Machine-learning estimates, not calculations

Formula, Space group, Case, Functional, Remark, Result
HfSiO4, I41/amd, Al on Si's site next to In on Si's site, estimated hybrid DFT (HSE06), shallow levels aren't counted, (-/2-) CTL below the CBM 5.92 eV
α-Ge, -, substitutional N atom complexed with a substitutional Ru atom, ML-hybrid DFT (HSE06), shallow levels aren't counted, (+/-) CTL above the VBM 0.62 eV
α-quartz GeO2, P3121, Be on Ge's site next to Hf on Ge's site, surrogate hybrid DFT (HSE06), -, binding energy E_b (> 0 is attractive) for (Be_Ge-Hf_Ge)⁻ from Be_Ge⁻ + Hf_Ge⁰ 0.56 eV
α-Al₂O₃, R3̄c, Al-site Be complexed with O-site Te, ML-estimated hybrid DFT (HSE06), shallow levels aren't counted, (3+/+) CTL above the VBM 1.62 eV